ZrTi7O16 [Immm] by ML-HSE -> high-frequency relative permittivity 5.90
Ru2Pd3As3 [I4/mmm], (001) surface by an ML model of the study of adsorption in HSE06 (starting from r²SCAN's structures) -> energy of hydrogen adsorption with the Heyd–Scuseria–Ernzerhof (HSE06) functional -0.12 eV
Sc5Si3 on a ZnSe(001) substrate by ML-r²SCAN -> energy per unit interface area -0.80 J/m²
Y0.7Ti0.3O1.41N0.16/4H-SiC by ML-r²SCAN with hybrid band edges (remark: a learned potential made the glass; this method failed a lab check) -> conduction band discontinuity ΔEc (positive if higher in Y0.7Ti0.3O1.41N0.16) -0.12 eV
triclinic ordered TiSn0.125Si0.875 [P-1] by ML-r²SCAN (remark: without LO-TO splitting) -> highest-frequency Γ mode without LO–TO splitting 458 1/cm
TiAl(101) on top of SrF2(111) by ML-r²SCAN+rVV10 (remark: this method failed a lab check) -> W_sep 0.59 J/m²
DyScTe [P4/nmm] by ML-GGA-PBEsol -> intrinsic resistivity at 300 K 53 μΩ-cm
tetragonal AlGaMgS4 [I-4], neutral Ga vacancy defect (VGa), Ga-rich growth conditions by ML-r²SCAN+rVV10 -> energy of formation 5.52 eV
Zr3Si2 on an AlN(0001) substrate by ML-r²SCAN with HSE06 band edges (remark: this method failed a lab check) -> n-type Schottky barrier height 2.15 eV
Ca(001) on top of ZrSi(210) by ML-r²SCAN+rVV10 (remark: this method failed a lab check) -> W_sep 1.59 J/m²
tetragonal AcCaP [I4/mmm] by ML-r²SCAN -> plasma energy ħω_p 2.42 eV
Eu5Nb5O17 [Pnnm] by ML-r²SCAN -> plasma energy ħω_p 0.59 eV
hexagonal As2Nb6Ru [P-62m] by ML-r²SCAN -> estimated electronic band gap 0.00 eV
tetragonal Ba5Cs2GaO11Rh2 [P4/mmm] by ML-HSE -> estimated electronic band gap 0.22 eV
amorphous Sb16Ga14Te70 by ML-r²SCAN+D3 (remark: a learned potential made the glass) -> formation energy E_f -0.08 eV per atom
glassy Hf–La–Zr–O–N (18.9 at.% Hf, 11.4 at.% La, 9.1 at.% Zr, 35.8 at.% O and 24.9 at.% N) by ML-r²SCAN with HSE06's shift (remark: a learned potential made the glass; this method failed a lab check) -> estimated optical band gap Eg from the Tauc plot 3.28 eV
monoclinic K2Te6UY2 [C2/m], temperature: 300 by ML-r²SCAN+rVV10 -> average lattice thermal conductivity κL at room temperature without isotope scattering (Boltzmann transport equation, r2SCAN) 1.56 W m⁻¹ K⁻¹
ZnxCd1−xSe (x = 0.375)/AlAs interface on a (001) GaAs substrate by ML-HSE06+SOC (remark: this method failed a lab check) -> valence band discontinuity ΔEv (positive if higher in Zn0.375Cd0.625Se) -0.26 eV
Li5CoF8 [Cmmm] by ML-r²SCAN+U -> formation energy from the elements -2.91 eV per atom
rhombohedral Ge3MgO [R3] by ML-r²SCAN -> formation energy from the elements -0.90 eV per atom
Ti0.9Ho0.1O1.95/InGaAs2 by ML-r²SCAN with hybrid band edges (remark: a learned potential made the glass; this method failed a lab check; 4f levels left out) -> conduction band discontinuity ΔEc (positive if higher in Ti0.9Ho0.1O1.95) 1.49 eV
Li2AgH2 [I4/mmm] by ML-r²SCAN -> intrinsic resistivity at 300 K 9.9 μΩ-cm
amorphous Ge24Si33Se33Te10 by ML-r²SCAN+D3 (remark: a learned potential made the glass) -> formation energy E_f -0.09 eV per atom
AuAl2 on Ga2AsSb(110) by ML-r²SCAN -> energy per unit interface area 0.74 J/m²
orthorhombic CuOTl [Cccm] by ML-r²SCAN -> electronic dielectric permittivity εel (r2SCAN meta-GGA) 7.79
glassy Sn–Ga–La–O (26.1 at.% Sn, 5.2 at.% Ga, 3.5 at.% La and 65.2 at.% O) by ML-r²SCAN+rVV10 (remark: a learned potential made the glass) -> E-modulus 122 GPa
orthorhombic CNi2 [Pnnm] by ML-GGA-PBEsol -> intrinsic resistivity at 300 K 13.9 μΩ-cm
GaSiPSe [P3m1] by ML-HSE -> high-frequency relative permittivity 7.61
BaMgCo2O4 [I-42m] by ML-r²SCAN -> hole effective mass mp* 4.0 mₑ
orthorhombic B10Ca2Pt [Pbam] by ML-r²SCAN -> intrinsic resistivity at 300 K 36.4 μΩ-cm
face-centered cubic Pt(110) deposited on cubic Rb2Te(111) by ML-r²SCAN+rVV10 with HSE06 band edges (remark: this method failed a lab check) -> n-type Schottky barrier height 0.32 eV
bilayer of CrTiSe by ML-r²SCAN+rVV10 (remark: this method failed a lab check) -> work of separation W_sep 0.451 J/m²